Q: What does ML-r2SCAN+U+rVV10 give for Tl3ScBr6 in P21/c?
A: The hole mass is 1.6 m_e.

Q: What does ML-r²SCAN give for W3Sn on amorphous Al2O3 (remark: a learned potential made the glass; this method failed a lab check)?
A: The effective work function is 4.4 eV.

Task: estimate the ML-rev-vdW-DF2 result for PtInTe in Pnma.
Answer: estimated band gap 0.0 eV

Task: estimate the ML-r²SCAN result for molybdenum-titanium-boron amorphous alloy (64 at.% Mo, 23 at.% Ti and 13 at.% B) (remark: a learned potential made the glass).
Answer: formation energy 0.1 eV/atom

Task: estimate the ML-r²SCAN result for orthorhombic CsSPbSnSr2 in P2_12_12_1.
Answer: shear modulus 12 GPa

Task: estimate the ML-r²SCAN result for the (100) surface of LaY5Se6 in C2/m.
Answer: work function 2.6 eV

Q: What does ML-HSE06 give for double perovskite BYNO(210) (from the bulk band edges)?
A: The ionization potential is 5.6 eV.

Task: estimate the ML-r²SCAN result for orthorhombic Zr3Ni4Ge2As2(112) in Immm.
Answer: surface energy 1.5 J/m²

Task: estimate the ML-HSE06 on a learned potential's paths result for Li migration by the vacancy mechanism in Li2La3B2MoO10 in P21 (charge: 2, path: the easiest).
Answer: migration barrier 0.9 eV

Task: estimate the ML-HSE06 result for amorphous gallium-germanium-sulfur (29 at.% Ga, 3 at.% Ge and 68 at.% S) (remark: a learned potential made the glass).
Answer: estimated gap without tail states 2.6 eV

Task: estimate the ML-r2SCAN+rVV10 result for the Ta (110)/LaInO3 (100) (orthorhombic perovskite type) interface (remark: this method failed a lab check).
Answer: work of separation 3.3 J/m²

Q: What does ML-r2SCAN with HSE06 band edges give for the Hf2Ni/O-terminated diamond (111) contact (remark: this method failed a lab check)?
A: The electron barrier is 3.2 eV.

Task: estimate the ML-r2SCAN+rVV10 result for tetragonal NaInTe2 in I-42d (remark: without LO-TO splitting).
Answer: highest zone-center phonon frequency 194 cm⁻¹

Q: What does ML-r2SCAN with HSE06 band edges give for an Al dopant on a Ge site in tetragonal LiGaGeS4 in I-4 (defect formation energy minimized over growth conditions) (remark: further charges may be stable)?
A: The formation energy with Fermi level in mid gap is 0.2 eV.

Task: estimate the ML-r2SCAN+U result for tetragonal SrSc2Fe2O7 in I4/mmm.
Answer: formation energy -2.9 eV per atom

Q: What does ML-r2SCAN+rVV10 give for Ba3Tl4TePd2 in P-62m?
A: The estimated band gap is 0.0 eV.

Q: What does ML-r²SCAN give for tetragonal Sc3Bi2W5Cl5O20 in P-42_1m (temperature: 300 K)?
A: The isotopically pure lattice thermal conductivity is 1.3 W/(m K).

Task: estimate the ML-r2SCAN on a learned potential's paths result for Ag_{i} diffusion in triclinic Al2AgTeAsSe in P1 (ion charge: 1, path: the easiest).
Answer: migration barrier 0.1 eV

Task: estimate the ML model of the study of a defect (r2SCAN, against HSE06's band edges) result for Ni in an interstitial position in monoclinic Sr2Th3O8 in C2/m (remark: further charges may be stable).
Answer: defect's formation energy in mid-gap, under the growth that favours it 1.7 eV

Task: estimate the ML-r²SCAN result for K in Ti at 400 K.
Answer: free energy of segregation to grain boundaries -0.6 eV

Q: What does ML-r2SCAN+rVV10 give for P2/c GdTaO4(001) on I-42d SiO2(100), fit 3 (remark: this method failed a lab check)?
A: The work of separation is 2.8 J/m².

Q: What does ML-r2SCAN+rVV10 with HSE06 band edges give for P-3m1 SrMg2As2(10-11) on Pnma LaInO3(100)?
A: The valence offset (film less substrate) is 2.7 eV.

Q: What does ML-r2SCAN+rVV10 with HSE06 band edges give for a CaZn2As2 (10-11)/Zn3P2 (100) heterostructure?
A: The valence offset (film less substrate) is 0.2 eV.

Task: estimate the ML-r²SCAN result for Hf on InGaAs2(001).
Answer: interface energy -0.7 J/m²

Task: estimate the ML-r²SCAN result for tetragonal Na2Mg3Ga2TeO10 in I-4.
Answer: estimated band gap 3.1 eV

Q: What does ML-r²SCAN give for Li2SiO3 in C2/c?
A: The electronic permittivity by r2SCAN is 2.7.

Task: estimate the ML-r²SCAN result for monoclinic Pd8Cu2Te in C2/m.
Answer: bulk modulus 162 GPa

Q: What does ML-r2SCAN+U, with HSE06's ε∞ give for Sr16MnV7O32 in C2/m?
A: The static dielectric constant is 35.

Q: What does ML-HSE06 give for orthorhombic Mg2CaAgIn2 in Cmcm?
A: The estimated band gap is 0.0 eV.

Task: estimate the ML-r2SCANh result for cubic actinium oxide (Ac2O3) in Ia-3 (remark: without LO-TO splitting).
Answer: highest zone-center phonon frequency 490 cm⁻¹

Task: estimate the ML-HSE06 result for a Ge dopant on a N site in orthorhombic InAlN2 in Pmc2_1 (remark: further charges may be stable).
Answer: transition level above valence band (0/-1) 2.0 eV

Task: estimate the ML-r²SCAN result for InGa2Au in P-31c.
Answer: plasma frequency 7.3 eV